Estimates for ideal, clean interfaces

Calculations on cubic LaMg(100) with a cubic NiAl(110) overlayer with estimated r2SCAN+rVV10 yield a work of separation of 2.34 J/m².